All results below come from a machine-learned surrogate that estimates what the named method would give; none is a calculation or measurement. Some random noise has been added.

In estimated HSE06, the interstitial binding energy (relative to the existing neutral cluster and a distant neutral interstitial, positive if bound) associated with the complex formed when an interstitial Li atom joins the S4V cluster in silicon is 1.36 eV.
At the estimated HSE06 level, the neutral-pair binding energy for Ge with one Fe atom in place of a host Ge atom sitting right next to the Br-on-Ge substitution is 1.8 eV.
In the case of the N interstitial and substitutional Au in adjacent positions in the germanium lattice, the binding energy (energy released when two neutral defects form a neutral pair) from estimated HSE06 is 0.98 eV.
For the complex formed when the B interstitial joins a vacancy with three Sn on neighbouring lattice sites in germanium, the attachment energy (one extra neutral interstitial joining a neutral cluster, positive if bound) at the estimated HSE06 level of theory is 4.8 eV.
The entry for a complex of one vacancy and one Ge on adjoining lattice sites in Si with interstitial Sc attached (remark: all defects neutral) records the estimated HSE06 binding energy of the added interstitial as 3.3 eV.
The estimated HSE06 prediction for the association energy (energy released on pairing, with all species neutral) of substitutional F on the Ge site in the first coordination shell of O occupying one Ge site in germanium is 1.69 eV.
Density functional theory with estimated HSE06 puts the total binding energy for a vacancy whose nearest neighbours include two Zn and two Se in silicon (remark: all defects neutral) at 9.0 eV.
For a system consisting of a monovacancy with three Bi and one Mg substituted in its first shell in Si (Fd-3m), the estimated HSE06 total complex binding energy (summed formation energies of the neutral constituents minus that of the neutral cluster) is about 7.7 eV.
With the estimated HSE06 functional, the incremental binding energy (separate cluster and interstitial minus the combined complex, all neutral) for one Pt atom in an interstitial position trapped by the Mg2V complex in Si (Fd-3m) works out to 2.68 eV.
The estimated HSE06 functional places the association energy (energy released on pairing, with all species neutral) for interstitial Cr paired with the S-on-Si substitution at nearest-neighbour distance in SiGe, ordered as zinc blende (the real alloy is random) at 0.9 eV.
The entry for a single Ru atom replacing Ge directly beside substitutional Sn on the Si site in SiGe, ordered as zinc blende (the real alloy is random) (remark: all defects neutral) records the estimated HSE06 defect-defect binding energy as 0.33 eV.
The estimated HSE06 result for the defect-defect binding energy of Zn on a host lattice site in the first coordination shell of one O atom in an interstitial position in Ge (remark: all defects neutral) is about 0.4 eV.
For a defect pair in silicon with the La-on-Si substitution next to F substituting for Si, the binding energy (separated minus paired, all defects neutral) at the estimated HSE06 level of theory is about 4.0 eV.
The pair binding energy (neutral charge states, negative if unbound) for a defect pair in SiGe with Mn at an interstitial site next to a single Ba atom replacing Ge, according to estimated HSE06, is 2.08 eV.
[estimated HSE06] The sequential binding energy (energy with which the preformed neutral cluster holds one further neutral interstitial) for the complex formed when one Ti atom in an interstitial position joins the dopant-decorated vacancy P4V in Si (Fd-3m) is 2.0 eV.
